Estimates for ideal, clean interfaces

Q: What does estimated r²SCAN+rVV10 give for a film of Fm-3m NdSb(100) on Fm-3m BaS(100) (remark: this method failed a lab check: work of separation)?
A: The work of separation is 0.98 J/m².

Q: What does estimated r²SCAN+rVV10 give for the CuAu(101)–Ti-ended Mn5Si3-type Ti5Si3(10−11) interface (remark: this method has passed no lab check, and failed one on pairs that react)?
A: The work of separation is 3.29 J/m².

Q: What does estimated r²SCAN+rVV10 give for a film of P21/c Pt5Se4(001) on R-3m KNdTe2(10-14) (remark: this method failed a lab check: work of separation)?
A: The work of separation is 0.85 J/m².

Task: estimate the estimated r²SCAN+rVV10 result for a film of Fd-3m ZrMo2(110) on Pm-3m TlBr(110) (remark: this method failed a lab check: work of separation).
Answer: work of separation 1.56 J/m²

Task: estimate the estimated r²SCAN+rVV10 result for a film of Pm-3m YPd3(111) on Fm-3m CaF2(111) (remark: this method failed a lab check: work of separation).
Answer: work of separation 0.72 J/m²

Q: What does estimated r²SCAN+rVV10 give for a film of Pmn21 Cu2MgSiS4(010) on P-3m1 SrMg2N2(0001)?
A: The work of separation is 1.01 J/m².

Q: What does estimated r²SCAN+rVV10 give for a film of Amm2 BaTiO3(100) on Fm-3m Li2S(111)?
A: The work of separation is 0.9 J/m².

Q: What does estimated r²SCAN+rVV10 give for a film of Fd-3m LaRh2(111) on Pm-3m ZrRh3(100)?
A: The work of separation is 3.32 J/m².

Task: estimate the estimated r²SCAN+rVV10 result for a film of R-3m TlBiS2(10-14) on Fm-3m PbS(100).
Answer: work of separation 0.87 J/m²

Task: estimate the estimated r²SCAN+rVV10 result for a film of P4132 Ta3Al2C(100) on Fd-3m MgCu2(110).
Answer: work of separation 3.63 J/m²

Task: estimate the estimated r²SCAN+rVV10 result for a film of Pm-3m PaIr3(100) on P-3m1 CaMg2Bi2(0001) (remark: this method failed a lab check: work of separation).
Answer: work of separation 2.67 J/m²

Task: estimate the estimated r²SCAN+rVV10 result for a film of Fm-3m Co2MnGa(100) on Pnma CaZrO3(010) (remark: this method failed a lab check: work of separation).
Answer: work of separation 2.05 J/m²

Q: What does estimated r²SCAN+rVV10 give for a film of Pnma ZrPtGe(001) on Pnnm Ti2Se(010)?
A: The work of separation is 3.14 J/m².

Q: What does estimated r²SCAN+rVV10 give for a film of Fm-3m Ag(111) on Fddd SrN6(011) (remark: this method failed a lab check: work of separation)?
A: The work of separation is 0.44 J/m².

Task: estimate the estimated r²SCAN+rVV10 result for a film of Fm-3m ThGe(100) on Fm-3m PbF2(110) (remark: this method failed a lab check: work of separation).
Answer: work of separation 1.03 J/m²

Task: estimate the estimated r²SCAN+rVV10 result for a film of I-42d SiO2(101) on R-3c Fe2O3(0001).
Answer: work of separation 2.45 J/m²

Q: What does estimated r²SCAN+rVV10 give for a film of F-43m CdS(100) on Pnnm FeAs2(101)?
A: The work of separation is 1.24 J/m².

Task: estimate the estimated r²SCAN+rVV10 result for a film of Pm-3m PrCd(110) on C2/m Ni3Sn4(100).
Answer: work of separation 2.89 J/m²

Task: estimate the estimated r²SCAN+rVV10 result for a film of P6222 NbGe2(0001) on P63/mmc AgCoO2(0001) (remark: this method failed a lab check: work of separation).
Answer: work of separation 2.17 J/m²

Task: estimate the estimated r²SCAN+rVV10 result for a film of I4/mmm WSi2(001) on Fm-3m BaSe(100) (remark: this method failed a lab check: work of separation).
Answer: work of separation 0.83 J/m²

Q: What does estimated r²SCAN+rVV10 give for P4/mbm V3B2(201) on I4/mmm Pt2Si(112)?
A: The work of separation is 4.09 J/m².

Task: estimate the estimated r²SCAN+rVV10 result for P-62m Pt2Ge(10-10) on R-3c Ni3C(01-12).
Answer: work of separation 3.84 J/m²

Task: estimate the estimated r²SCAN+rVV10 result for Pmmn TaNi3(001) on Pm-3m BaMoO3(111).
Answer: work of separation 3.23 J/m²

Task: estimate the estimated r²SCAN+rVV10 result for a film of Pm-3m TiTc(110) on P63/mmc Zr3Al3C5(0001).
Answer: work of separation 3.09 J/m²

Task: estimate the estimated r²SCAN+rVV10 result for a film of Fm-3m Ir(110) on Pbcn Mo2C(010).
Answer: work of separation 5.38 J/m²

Q: What does estimated r²SCAN+rVV10 give for Fddd TiGe2(010) on Cmc21 Ag5SbS4(110) (remark: this method failed a lab check: work of separation)?
A: The work of separation is 1.17 J/m².

Task: estimate the estimated r²SCAN+rVV10 result for a film of I41/amd Mo2N(101) on I41md NbP(103).
Answer: work of separation 4.05 J/m²

Task: estimate the estimated r²SCAN+rVV10 result for a film of Pnnm CuSe2(001) on I4/mmm Sr4As2O(001) (remark: this method failed a lab check: work of separation).
Answer: work of separation 1.26 J/m²

Q: What does estimated r²SCAN+rVV10 give for a film of Cmcm FeAl6(100) on Cc Cu2SiS3(010) (remark: this method failed a lab check: work of separation)?
A: The work of separation is 1.17 J/m².

Task: estimate the estimated r²SCAN+rVV10 result for a film of I4/mmm Sr3Ti2O7(001) on P4/nmm SmSF(001).
Answer: work of separation 0.92 J/m²

Task: estimate the estimated r²SCAN+rVV10 result for a film of Pm-3m TmTl(111) on Pm-3m Cu3Au(111).
Answer: work of separation 2.43 J/m²

Task: estimate the estimated r²SCAN+rVV10 result for Pm-3m Na3OCl(110) on P21/c LaTaO4(001).
Answer: work of separation 1.4 J/m²